Surrogate-model predictions

wurtzite GaN in P63mc, Ag on Ga's site next to interstitial F
functional: estimated HSE
binding energy of the complex (positive = bound) for neutral defects: 1.07 eV

HfSiO4 in I41/amd, Ge on Hf's site next to interstitial Cl
functional: ML-estimated HSE
binding energy of the complex (positive = bound) for neutral defects: 0.99 eV

anatase TiO<sub>2</sub>, vacancy-Ca pair (V<sub>O</sub>–Ca<sub>Ti</sub>)
functional: surrogate HSE
binding energy of the complex (positive = bound) for Ca<sub>Ti</sub><sup>×</sup> + V<sub>O</sub><sup>••</sup> -> (Ca<sub>Ti</sub>–V<sub>O</sub>)<sup>••</sup>: 0.2 eV

monoclinic HfO<sub>2</sub>, Na-Te pair (Na<sub>i</sub>–Te<sub>O</sub>)
functional: ML-predicted HSE
binding energy of the complex (positive = bound) for neutral defects: 0.48 eV

InGaZnO4 in P2/m, Zn on O's site next to Zr on Zn's site, an ordered alloy
functional: surrogate HSE
binding energy of the complex (positive = bound) for Zn<sub>O</sub>′′ + Zr<sub>Zn</sub><sup>••</sup> -> (Zn<sub>O</sub>–Zr<sub>Zn</sub>)<sup>×</sup>: 2.22 eV

α-Al<sub>2</sub>O<sub>3</sub>, S-Mg pair (S<sub>O</sub>–Mg<sub>Al</sub>)
functional: surrogate HSE
binding energy of the complex (positive = bound) for neutral defects: 1.74 eV

Ge-I, N-C pair (N<sub>i</sub>–C<sub>Ge</sub>)
functional: estimated HSE
binding energy of the complex (positive = bound) for C<sub>Ge</sub><sup>×</sup> + N<sub>i</sub><sup>×</sup> -> (C<sub>Ge</sub>–N<sub>i</sub>)<sup>×</sup>: 0.98 eV

diamond cubic Si in Fd-3m, interstitial Fe next to interstitial Ni
functional: estimated HSE
binding energy of the complex (positive = bound) for Fe<sub>i</sub><sup>•</sup> + Ni<sub>i</sub><sup>×</sup> -> (Fe<sub>i</sub>–Ni<sub>i</sub>)<sup>•</sup>: 0.18 eV

3C-SiC in F-43m, S on C's site next to interstitial Ni
functional: estimated HSE
binding energy of the complex (positive = bound) for S<sub>C</sub><sup>••</sup> + Ni<sub>i</sub><sup>×</sup> -> (S<sub>C</sub>–Ni<sub>i</sub>)<sup>••</sup>: -0.03 eV

β-Si3N4 in P63/m, Al on Si's site next to S on N's site
functional: ML-HSE
binding energy of the complex (positive = bound) for neutral defects: 4.89 eV

low quartz (SiO<sub>2</sub>), C-B pair (C<sub>i</sub>–B<sub>Si</sub>)
functional: estimated HSE
binding energy of the complex (positive = bound) for B<sub>Si</sub>′ + C<sub>i</sub><sup>•</sup> -> (B<sub>Si</sub>–C<sub>i</sub>)<sup>×</sup>: 2.82 eV

2H-AlN, O-B pair (O<sub>i</sub>–B<sub>Al</sub>)
functional: ML-estimated HSE
binding energy of the complex (positive = bound) for B<sub>Al</sub><sup>•</sup> + O<sub>i</sub><sup>•</sup> -> (B<sub>Al</sub>–O<sub>i</sub>)<sup>••</sup>: 1.07 eV

beta-Ga2O3 in C2/m, B on Ga's site next to interstitial N
functional: surrogate HSE
binding energy of the complex (positive = bound) for B<sub>Ga</sub><sup>×</sup> + N<sub>i</sub><sup>••</sup> -> (B<sub>Ga</sub>–N<sub>i</sub>)<sup>••</sup>: 1.19 eV

rutile SnO2 in P42/mnm, vacancy of O next to interstitial Cr
functional: surrogate HSE
binding energy of the complex (positive = bound) for V<sub>O</sub><sup>••</sup> + Cr<sub>i</sub><sup>•••</sup> -> (V<sub>O</sub>–Cr<sub>i</sub>)<sup>•••••</sup>: -1.69 eV

molybdenite (MoS<sub>2</sub>) in P6<sub>3</sub>/mmc, W-Li pair (W<sub>Mo</sub>–Li<sub>Mo</sub>)
functional: ML-predicted HSE
binding energy of the complex (positive = bound) for neutral defects: 0.05 eV

MgO in Fm-3m, Se-Cd pair (Se<sub>O</sub>–Cd<sub>Mg</sub>)
functional: estimated HSE
binding energy of the complex (positive = bound) for Cd<sub>Mg</sub><sup>×</sup> + Se<sub>O</sub><sup>×</sup> -> (Cd<sub>Mg</sub>–Se<sub>O</sub>)<sup>×</sup>: 0.27 eV